Predictions of a model fitted to DFT for known or invented materials (not first-principles results)

With ML-hybrid DFT (HSE06), we obtain for C on O's site in Ca3TeO6 [P21/c] (remark: further charges may be stable) a transition level above valence band (0/-1) of 3.83 eV.